Approximate values from a learned model for materials that may not exist.

| Compound | Space group | Method | Result |
|---|---|---|---|
| MgZr2Cd | #99 | ML-r2SCAN meta-GGA | plasma energy 3.7 eV |
| RhRuPt6 | #12 | ML-r2SCAN meta-GGA | plasma energy 5.3 eV |
| LaAs2Sb | #123 | ML-r2SCAN+rVV10 | plasma energy 6.8 eV |
| NdPd2Si2 | #139 | ML-r2SCAN meta-GGA | plasma energy 5.4 eV |
| CaLa3Sn12 | P4/mmm | ML-r2SCAN meta-GGA | plasma energy 5.8 eV |
| Ti5Cr4Pd | #123 | ML-r2SCAN meta-GGA | plasma energy 3.9 eV |
| Fe2AgAu9 | #123 | ML-r2SCAN meta-GGA | plasma energy 4.6 eV |
| Sr4La6Mg2FeCo3 | Amm2 | ML-r2SCAN meta-GGA | plasma energy 1.6 eV |
| YAg2Co9 | #166 | ML-r2SCAN meta-GGA | plasma energy 4.1 eV |
| Cd2Ti4N3 | #164 | ML-r2SCAN meta-GGA | plasma energy 3.4 eV |
| LaY5Ta2Sn4Ru8 | #10 | ML-r2SCAN, from the Fermi surface | ⟨ωp⟩ 2.4 eV |
| S2SnAu | #63 | ML-r2SCAN+rVV10 | plasma energy 3.4 eV |
| Ta4Sn3Sb4Ru6Rh7 | C2/m | ML-r2SCAN meta-GGA | plasma energy 2.1 eV |
| YIn8Ga2 | #12 | ML-r2SCAN meta-GGA | plasma energy 5.4 eV |
| Ca2ScGa3 | #65 | ML-r2SCAN meta-GGA | plasma energy 4.5 eV |
| Sr2AuBi2 | #12 | ML-r2SCAN+rVV10 | plasma energy 1.5 eV |
| Mg3Rh2PdGa3 | #6 | ML-r2SCAN meta-GGA | plasma energy 4.8 eV |
| V4Cu2Cd5 | #162 | ML-r2SCAN meta-GGA | plasma energy 3.0 eV |
| PuGa4 | #74 | ML-r2SCAN meta-GGA | plasma energy 2.4 eV |
| Ta8Nb4V4CoMo | #1 | ML-r2SCAN meta-GGA | plasma energy 3.5 eV |
| Ga5Cu5Ru4Pt2 | #89 | ML-r2SCAN meta-GGA | plasma energy 3.3 eV |
| Ac2BiO2 | #139 | ML-r2SCAN meta-GGA | plasma energy 3.9 eV |
| MnGaSi | #139 | ML-r2SCAN meta-GGA | plasma energy 3.7 eV |
| TiPtZn | #194 | ML-r2SCAN meta-GGA | plasma energy 3.8 eV |